A fitted model's guesses for real and hypothetical materials.

AgAu3Cr4 (R-3m) | ML-r2SCAN meta-GGA | smallest eigenvalue of the unscreened plasma frequency tensor 3.12 eV
Ni₁₆Zn₃BeMg₄P₁₆ (No. 38) | ML-r2SCAN meta-GGA | smallest eigenvalue of the unscreened plasma frequency tensor 2.57 eV
Co₂Pd₃La₂ (No. 63) | ML-r2SCAN meta-GGA | smallest eigenvalue of the unscreened plasma frequency tensor 1.88 eV
Sn₇Cd₅ (No. 107) | ML-r2SCAN meta-GGA | smallest eigenvalue of the unscreened plasma frequency tensor 5.79 eV